These calculated values have been blurred a little, so none is exact

With approximate DFT-HSE06, we obtain for a vacancy–oxygen defect pair (V_N–O_N) in AlN an Eb for O_N (q = 0) + V_N (q = -1) → (O_N–V_N) (q = -1) (> 0 is attractive) of 1.41 eV.
Calculations on F migration by the vacancy mechanism in Ga2O3 in C2/m (β-phase, on O's site, paired with a vacancy of O, charge +3) with approximate DFT-HSE06 (remark: The guest and the vacancy have formal charges of one sign, so they may repel, and be kept together only by the definition) yield a migration barrier Em in the [0 1 0] direction of 1.43 eV.
Calculations on B on Si's site next to Hf on Si's site in beta-Si3N4 in P63/m with approximate DFT-HSE06 yield an Eb for B_Si (q = -1) + Hf_Si (q = 0) → (B_Si–Hf_Si) (q = -1) (> 0 is attractive) of 0.41 eV.
Calculations on zinc-vacancy-assisted migration of zinc-site nickel in ZnTe (-2 charge state, unpaired electrons: 2) with approximate DFT-r2SCAN yield a migration barrier in all three dimensions of 1.16 eV.
Calculations on Al on Zn's site next to Li on Zn's site in InGaZnO4 in P2/m (an ordered alloy) with approximate DFT-HSE06 yield an Eb for Al_Zn (q = +1) + Li_Zn (q = -1) → (Al_Zn–Li_Zn) (q = 0) (> 0 is attractive) of 0.22 eV.
With approximate DFT-HSE06, we obtain for a vacancy–aluminum defect pair (V_Sc–Al_Sc) in C-type Sc₂O₃ (remark: the host may rearrange around Al_Sc–v_Sc(+1); the host may rearrange around v_Sc(+1)) an Eb for Al_Sc (q = 0) + V_Sc (q = +1) → (Al_Sc–V_Sc) (q = +1) (> 0 is attractive) of 0.58 eV.
With approximate DFT-HSE06, we obtain for La on Zr's site next to N on O's site in monoclinic ZrO2 in P21/c (remark: the host may rearrange around La_Zr–N_O(+5); La_Zr–N_O(+5) may not be converged; the host may rearrange around La_Zr–N_O(+4)) a (+5/+4) charge transition level below the CBM of 4.39 eV.
Calculations on hydrogen hopping between interstitial positions in Si (+1 charge state) with approximate DFT-r2SCAN yield a migration barrier in all three dimensions of 0.98 eV.
Calculations on a nitrogen–fluorine defect pair (N_O–F_O) in monoclinic HfO₂ with approximate DFT-HSE06 (remark: at or just beyond a band edge in HSE06) yield a (−1/−2) charge transition level above the VBM of 5.24 eV.
Calculations on a hydrogen–niobium defect pair (Hᵢ–Nb_W) in 2H-WSe₂ with approximate DFT-HSE06 yield an Eb for Nb_W (q = -1) + Hᵢ (q = +1) → (Nb_W–Hᵢ) (q = 0) (> 0 is attractive) of 0.65 eV.
Calculations on a gallium–aluminum defect pair (Ga_Hf–Al_Zr) in ordered Hf₀.₅Zr₀.₅O₂ in Pc (ordered alloy phase) with approximate DFT-HSE06 (remark: the host may rearrange around Al_Zr–Ga_Hf(+1); the host may rearrange around Ga_Hf(+1)) yield an Eb for Al_Zr (q = 0) + Ga_Hf (q = +1) → (Al_Zr–Ga_Hf) (q = +1) (> 0 is attractive) of 1.45 eV.
With approximate DFT-HSE06, we obtain for a vacancy–calcium defect pair (V_O–Ca_Al) in α-Al₂O₃ in R3̄c (remark: at or just beyond a band edge in HSE06) a (−1/−2) charge transition level above the VBM of 8.42 eV.
With approximate DFT-r2SCAN, we obtain for calcium hopping between interstitial positions in 4H-SiC in P6₃mc (+2 charge state) a migration energy in the (0 0 1) plane of 2.83 eV.
Calculations on Sb on Si's site next to a vacancy of Ge in zinc-blende SiGe in F-43m (an ordered alloy) with approximate DFT-HSE06 (remark: Sb_Si–v_Ge(+1) can rearrange into a lower defect; Sb_Si–v_Ge(0) can rearrange into a lower defect; Sb_Si–v_Ge can rearrange into a lower defect; at or just beyond a band edge in HSE06) yield a (+1/0) charge transition level above the VBM of 0.03 eV.
Calculations on Cu on Zn's site in wurtzite ZnO in P63mc with approximate DFT-HSE06 yield a (+1/0) charge transition level above the VBM of 0.49 eV.
With approximate DFT-HSE06, we obtain for Mg on C's site next to Sn on C's site in C in Fd-3m an Eb for Mg_C (q = 0) + Sn_C (q = 0) → (Mg_C–Sn_C) (q = 0) (> 0 is attractive) of 5.4 eV.